Machine-learning estimates, not calculations

| Crystal | Symmetry | Case | Functional | Remark | Result |
|---|---|---|---|---|---|
| zinc-blende SiGe | F-43m | B on Si's site next to O on Si's site, an ordered alloy | ML-estimated hybrid DFT (HSE06) | shallow levels aren't counted | charge-state transition level (0/-1) under the CBM 0.43 eV |
| CuAu-I ordered InGaAs₂ | - | Be–K defect pair (Be_Ga–K_Ga), compositionally ordered alloy | surrogate hybrid DFT (HSE06) | shallow levels aren't counted | charge-state transition level (0/-1) under the CBM 0.48 eV |
| calcium difluoride (CaF₂) | Fm3̄m | Y–O defect pair (Y_Ca–Oᵢ) | estimated hybrid DFT (HSE06) | shallow levels aren't counted | charge-state transition level (+1/0) under the CBM 5.93 eV |
| diamond (carbon) | - | Au–Sn defect pair (Au_C–Sn_C) | ML-estimated hybrid DFT (HSE06) | shallow levels aren't counted | charge-state transition level (0/-1) under the CBM 3.21 eV |
| 2H-tungsten(IV) selenide | P6₃/mmc | Sb–C defect pair (Sb_W–Cᵢ) | ML-estimated hybrid DFT (HSE06) | shallow levels aren't counted | charge-state transition level (+1/0) under the CBM 0.28 eV |
| cubic yttrium sesquioxide | - | Ca–Te defect pair (Ca_Y–Te_O) | ML-hybrid DFT (HSE06) | shallow levels aren't counted | charge-state transition level (+4/+3) under the CBM 5.48 eV |
| 4H-carborundum | - | Al–Sb defect pair (Al_Si–Sb_C) | surrogate hybrid DFT (HSE06) | shallow levels aren't counted | charge-state transition level (+2/+1) under the CBM 2.96 eV |
| tetragonal SrTiO3 | I4/mcm | La on Sr's site next to N on O's site | ML-hybrid DFT (HSE06) | shallow levels aren't counted | charge-state transition level (+6/+5) under the CBM 2.29 eV |
| β-Si3N4 | P63/m | Y on Si's site next to a vacancy of Si | ML-estimated hybrid DFT (HSE06) | shallow levels aren't counted | charge-state transition level (-2/-3) under the CBM 3.23 eV |
| tetragonal rutile tin(IV) oxide | - | substitutional Si on the Sn site paired with an interstitial vanadium atom | ML-predicted hybrid DFT (HSE06) | shallow levels aren't counted | charge-state transition level (+2/+1) under the CBM 0.49 eV |
| monoclinic ZrO2 | P21/c | Te on O's site next to a vacancy of Zr | ML-hybrid DFT (HSE06) | shallow levels aren't counted | charge-state transition level (+4/+2) under the CBM 3.77 eV |
| sphalerite-type cadmium(II) telluride | - | N–Si defect pair (N_Te–Si_Cd) | ML-hybrid DFT (HSE06) | shallow levels aren't counted | charge-state transition level (+1/-1) under the CBM 0.06 eV |